Surrogate-model predictions for known or invented materials:

Crystal & Space group & Functional & C66 [GPa] \\
\hline
tantalum boride (Ta3B4) & I4/mmm, #139 & ML-r2SCAN & 255 \\
HfGeMoO6 & P42nm, #102 & ML-r2SCAN+U & 211 \\